Task: estimate the ML-r2SCAN meta-GGA result for a (2-1-13)-oriented HoNd₃O₆ surface (R-3) (remark: 4f levels left out).
Answer: valence band maximum below the vacuum level 4.44 eV